{"compound": "crystalline Ti3Hf/a-SiO2 interface", "method": "ML-DFT-r2SCAN", "remark": "a learned potential made the glass; this method failed a lab check", "effective work function [eV]": 3.64}
{"compound": "AgCo/a-Al2O3 interface", "method": "ML-DFT-r2SCAN", "remark": "a learned potential made the glass; this method failed a lab check", "effective work function [eV]": 4.11}